Machine-learning estimates:

When Mg2 O8 Pd3 [R-3m] is calculated with ML-r2SCAN, the elastic constant C12 is 107 GPa.